Calculated results with some random noise added

cubic BAs (F-43m), single B vacancy adjacent to the Si-on-B substitution by approximate HSE06 -> Fermi-level-dependent binding energy at the conduction band's bottom 1.81 eV
molybdenite (MoS2) (P63/mmc), vacancy of S next to a vacancy of S by approximate HSE06 -> binding energy, neutral complex from neutral partners -0.22 eV